Crystal, Functional, Hole barrier from the film into the substrate [eV]
monoclinic As₂S₃(010) deposited on orthorhombic CsS(101), ML-r²SCAN+rVV10 with HSE06 band edges, -1.56
α-Ge₃N₄(101̄0) deposited on cubic GaP(110), ML-r²SCAN+rVV10 with HSE06 band edges, -0.95
Fd-3m C(100) on I-4 Cu2ZnSnS4(100), ML-r²SCAN+rVV10 with HSE06 band edges, -0.72
cubic ZnAl₂O₄(110) deposited on monoclinic Y₂MoO₆(100), ML-r²SCAN+rVV10 with HSE06 band edges, -0.46
"P63/mmc MoTe2(0001) on F-43m GaSb(110), fit 2", ML-r²SCAN+rVV10 with HSE06 band edges, -0.52
trigonal HfS₂(0001) deposited on monoclinic ScTaO₄(010), ML-r²SCAN+rVV10 with HSE06 band edges, 1.10
high-temperature hexagonal BaAl₂O₄(0001) deposited on orthorhombic Cs₂S₃(110), ML-r²SCAN+rVV10 with HSE06 band edges, -2.47
Fd-3m C(111) on R-3m Ba3Nb2O8(0001), ML-r²SCAN+rVV10 with HSE06 band edges, -0.75
Fm-3m PbS(110) on P-3m1 CaO2H2(0001), ML-r²SCAN+rVV10 with HSE06 band edges, 2.49
Fddd Ag2SeO4(011) on P-3m1 La2O3(0001), ML-r²SCAN+rVV10 with HSE06 band edges, -0.38
Pnma SrCO3(100) on P63/mmc MoTe2(0001), ML-r²SCAN+rVV10 with HSE06 band edges, -2.14
orthorhombic FeP₂(101) deposited on cubic AlP(100), ML-r²SCAN+rVV10 with HSE06 band edges, 0.48